Surrogate-model predictions

- Ni3Si(110)/Hf3AlN(021) interface: ML-r2SCAN+rVV10 work of interfacial separation 4.97 J/m^2
- Ca(111) on PtSi(111) (MnP structure): ML-r2SCAN+rVV10 (remark: this method has passed no lab check, and failed one on pairs that react) work of separation (WoS) 2.65 J/m^2
- AlAs(110)/KHoS2(10-14) interface: ML-r2SCAN+rVV10 work of interfacial separation 0.68 J/m^2
- Immm K2PtS2(011) on Pm-3m K3OI(100): ML-r2SCAN+rVV10 work of interfacial separation 0.41 J/m^2
- P-3m1 ZrSe2(0001) on R-3m Al4C3(0001): ML-r2SCAN+rVV10 work of interfacial separation 0.41 J/m^2
- fcc Co(111)/Ni3S2(10-11) interface: ML-r2SCAN+rVV10 work of interfacial separation 2.53 J/m^2
- W2C(010)/LaZn(110) interface: ML-r2SCAN+rVV10 work of interfacial separation 3.64 J/m^2
- SrSn2As2(0001)/SrZn2P2(0001) interface: ML-r2SCAN+rVV10 (remark: this method failed a lab check: work of separation) work of interfacial separation 0.79 J/m^2
- Fm-3m ThP(100) on Fm-3m K2Te(110): ML-r2SCAN+rVV10 (remark: this method failed a lab check: work of separation) work of interfacial separation 0.53 J/m^2
- CoAl(110) on TiAl-terminated Ti3AlN(111) (antiperovskite structure): ML-r2SCAN+rVV10 (remark: this method has passed no lab check, and failed one on pairs that react) work of separation (WoS) 4.22 J/m^2
- VTc(110)/CoSi2(110) interface: ML-r2SCAN+rVV10 work of interfacial separation 4.72 J/m^2
- Ir(100)/SnSe2(0001) interface: ML-r2SCAN+rVV10 (remark: this method failed a lab check: work of separation) work of interfacial separation 2.81 J/m^2
- Im-3m V(110) on Pm-3m BaSnO3(100): ML-r2SCAN+rVV10 (remark: this method failed a lab check: work of separation) work of interfacial separation 4.01 J/m^2
- TaIr3(111)/RuGa2(001) interface: ML-r2SCAN+rVV10 (remark: this method failed a lab check: work of separation) work of interfacial separation 4.72 J/m^2
- Cmcm NiB(010) on Fm-3m LaN(100): ML-r2SCAN+rVV10 (remark: this method failed a lab check: work of separation) work of interfacial separation 1.6 J/m^2
- MnPt(001)/CdTe(100) interface: ML-r2SCAN+rVV10 (remark: this method failed a lab check: work of separation) work of interfacial separation 1.34 J/m^2
- Al(100)/SrS2(001) interface: ML-r2SCAN+rVV10 (remark: this method failed a lab check: work of separation) work of interfacial separation 1.63 J/m^2
- ZnO2H2(001)/cubic HfO2(110) interface: ML-r2SCAN+rVV10 work of interfacial separation 1.73 J/m^2
- SnS2(0001)/InSb(110) interface: ML-r2SCAN+rVV10 work of interfacial separation 0.21 J/m^2
- Immm Sr2PdO3(001) on C2221 BaNb2O6(010): ML-r2SCAN+rVV10 work of interfacial separation 0.64 J/m^2
- R-3c LaCuO3(01-12) on Pbcn CaNb2O6(100): ML-r2SCAN+rVV10 (remark: this method failed a lab check: work of separation) work of interfacial separation 1.37 J/m^2
- DyH2(111)/Pd2Si(10-10) interface: ML-r2SCAN+rVV10 work of interfacial separation 2.81 J/m^2
- Ni2In3(10-10)/ScCl3(0001) interface: ML-r2SCAN+rVV10 (remark: this method failed a lab check: work of separation) work of interfacial separation 0.3 J/m^2
- SrMoO4(001)/hexagonal Si3N4(0001) interface: ML-r2SCAN+rVV10 work of interfacial separation 2.15 J/m^2